Rough figures, taken from calculations and perturbed at random

approximate r2SCAN run on Ga2O3 (C2/m), migration of interstitial antimony, β-phase, charge +3 finished: kinetic barrier to long-range diffusion (along [0 1 0]) = 0.76 eV